Estimates from a network trained on simulations for real and hypothetical materials (not first-principles results)

When the (1-11) surface of Ti₂NbTc₄Ge₅ (No. 2) is calculated with ML-r²SCAN, the surface energy σ is 1.7 J m-2.